Machine-learning estimates, not calculations

ML-predicted hybrid DFT (HSE06) run on m-HfO2, pair made of substitutional lithium on the hafnium site and substitutional niobium on the hafnium site finished: association energy (> 0 is attractive) for neutral pair from neutral constituents = 3.09 eV